{"formula": "Al0.47P0.24B0.16Si0.13O1.805 glass", "xc": "ML-r2SCAN+rVV10", "remark": "a learned potential made the glass", "mean cation coordination number": 4.01}
{"formula": "Cu4LiO5", "sg": "I4/m", "xc": "ML-r2SCAN", "asymptotic Curie temperature [K]": -65}
{"formula": "CrLaSe3", "sg": "Pnma", "xc": "ML-r2SCAN shifted to the HSE06 gap", "refractive index at 589 nm for light polarized along c": 3.71}
{"formula": "AgV2Sc5", "sg": "P-1", "xc": "ML-r2SCAN", "total DOS at the Fermi energy [per eV per atom]": 0.79}
{"formula": "AgInUBr6", "sg": "P-31c", "xc": "ML-r2SCAN+U shifted to the HSE06 gap", "long-wavelength refractive index": 2.00}
{"formula": "C3H9F6Mn3O2V2", "sg": "P2221", "xc": "ML-r2SCAN+U+rVV10", "energy difference from the first conduction band to the next with the same spin [eV]": 0.00}
{"formula": "Y2Ni3Ge", "sg": "R-3m", "xc": "ML-r2SCAN", "reflectance (λ = 650 nm) [%]": 56.6}
{"formula": "bcc Na(110)/orthorhombic LaOS(111) interface", "xc": "ML-r2SCAN+rVV10 with HSE06 band edges", "remark": "this method failed a lab check", "Schottky barrier Φp [eV]": 1.68}